Estimated by a model fitted to DFT

Compound; Space group; System; Method; Result
4H-silicon carbide; -; bismuth atom occupying a silicon lattice site neighboring iron at an interstitial site; ML-HSE06; pairing energy for E_F at midgap (positive means attraction) -0.3 eV
alpha-quartz SiO2; P3221; O on Si's site next to a vacancy of Si; surrogate HSE06; pairing energy for (O_Si–V_Si)⁻¹ from O_Si⁰ + V_Si⁻¹ (positive means attraction) 2.46 eV
zinc-blende GeSi; F-43m; phosphorus atom occupying a germanium lattice site neighboring lithium at an interstitial site, chemically ordered alloy; ML-predicted HSE06; pairing energy for (P_Ge–Li_i)⁰ from P_Ge⁺¹ + Li_i⁺¹ + 2 e⁻ (positive means attraction) 0.18 eV
CuAu-I ordered As2GaIn; P-4m2; aluminum atom occupying an indium lattice site neighboring a sulfur atom occupying an arsenic lattice site, chemically ordered alloy; ML-estimated HSE06; pairing energy for (Al_In–S_As)⁺¹ from Al_In⁰ + S_As⁺¹ (positive means attraction) -0.09 eV